## AgSnIr<sub>14</sub> in Amm2, #38
ML-DFT-r2SCAN results
elastic constant C<sub>33</sub>: 512 GPa

## Co<sub>3</sub>Te<sub>4</sub> in R-3m, #166
ML-r²SCAN+rVV10 results
elastic constant C<sub>33</sub>: 73 GPa

## MgPd<sub>5</sub>Al<sub>2</sub> in Pbam, #55
ML-DFT-r2SCAN results
elastic constant C<sub>33</sub>: 229 GPa

## ZnMnTeSe in R3m
ML-r²SCAN+rVV10 and HSE06 results
elastic constant C<sub>33</sub>: 87 GPa

## Mg<sub>4</sub>IrAu in P-31m, #162
ML-DFT-r2SCAN results
elastic constant C<sub>33</sub>: 133 GPa

## Fe<sub>2</sub>CdN in R3m, #160
ML-DFT-r2SCAN results
elastic constant C<sub>33</sub>: 242 GPa

## Mg<sub>15</sub>Zr<sub>9</sub>Ta<sub>6</sub>Rh<sub>2</sub> in P-3, #147
ML-DFT-r2SCAN results
elastic constant C<sub>33</sub>: 143 GPa

## FeInV<sub>2</sub> in Cmcm, #63
ML-DFT-r2SCAN results
elastic constant C<sub>33</sub>: 187 GPa

## Si<sub>5</sub>H<sub>5</sub>ZnN<sub>6</sub>O in P2<sub>1</sub>/c, #14
ML-r²SCAN+rVV10 results
elastic constant C<sub>33</sub>: 61 GPa

## CaAlMoO<sub>6</sub> in P-31c, #163
ML-DFT-r2SCAN results
elastic constant C<sub>33</sub>: 110 GPa

## Rh<sub>2</sub>Co in P-3m1, #164
ML-DFT-r2SCAN results
elastic constant C<sub>33</sub>: 454 GPa

## MnSnPbO<sub>6</sub> in C2/c, #15
ML-r²SCAN+U results
elastic constant C<sub>33</sub>: 233 GPa

## Ca3PtAl3Sn2 in P-62m
ML-DFT-r2SCAN results
elastic constant C<sub>33</sub>: 132 GPa

## Mg<sub>2</sub>CdZn<sub>2</sub>S<sub>5</sub> in I-4m2, #119
ML-r²SCAN+rVV10 and r²SCAN results
elastic constant C<sub>33</sub>: 86 GPa

## Mg<sub>2</sub>ZnTeO<sub>6</sub> in Pna2<sub>1</sub>, #33
ML-r²SCAN+rVV10 results
elastic constant C<sub>33</sub>: 224 GPa

## Ni2CoZn in Immm
ML-DFT-r2SCAN results
elastic constant C<sub>33</sub>: 275 GPa